Rough figures, taken from calculations and perturbed at random.

Within approximate HSE06, the E_seg (relative to bulk InP) for Te in place of As or P at the interface of In0.5Ga0.5As on InP(001) (1.43×10¹⁴ per cm²) comes to -0.03 eV.
If you need the segregation energy from bulk Si for the Si/Si0.75Ge0.25(001) heterostructure with S replacing an interfacial Ge or Si atom (impurity sheet density 0.83×10¹⁴ cm⁻²) (remark: the alloy is an ordered stand-in), approximate r²SCAN gives about -0.07 eV.
Next is a substitutional Al impurity (Ga or In site) at the In0.5Ga0.5As/InP(001) interface (impurity sheet density 0.72×10¹⁴ cm⁻²), where approximate r²SCAN puts the E_seg (relative to bulk InP) at about -0.07 eV.
As for bismuth occupying Ge or Si lattice sites at the interface of germanium on (111)-oriented silicon (impurity sheet density 1.95×10¹⁴ cm⁻²), the segregation energy from bulk Si with approximate r²SCAN comes out at 0.0 eV.
Result for substitutional Zn on Ge or Si sites at the Si0.5Ge0.5/Si(110) interface (impurity sheet density 0.6×10¹⁴ cm⁻²) (remark: the alloy is an ordered stand-in), approximate r²SCAN level, segregation energy from bulk Si: about -0.55 eV.
The value we adopt for the approximate r²SCAN segregation energy from bulk Si of carbon occupying Ge or Si lattice sites at the interface of germanium on (001)-oriented silicon (impurity sheet density 0.84×10¹⁴ cm⁻²) is about -0.01 eV.
Question: For boron occupying Ge or Si lattice sites at the interface of germanium on (111)-oriented silicon (impurity sheet density 1.95×10¹⁴ cm⁻²), what is the segregation energy from bulk Ge in approximate HSE06? Answer: about 0.1 eV.
Property: segregation energy from bulk Ge; system: tin occupying Ge or Si lattice sites at the interface of germanium on (110)-oriented silicon (impurity sheet density 0.8×10¹⁴ cm⁻²); approximate r²SCAN value: about 0.0 eV.
Turning to Sc in place of Ga or In at the interface of In0.5Ga0.5P on GaAs(001) (0.78×10¹⁴ per cm²), the approximate r²SCAN E_seg (relative to bulk In0.5Ga0.5P) amounts to about 0.19 eV.
For Mg in place of Ga or In at the interface of In0.25Ga0.75N on GaN(0001) (2.85×10¹⁴ per cm²), the E_seg (relative to bulk In0.25Ga0.75N) expected from approximate HSE06 is about 0.05 eV.
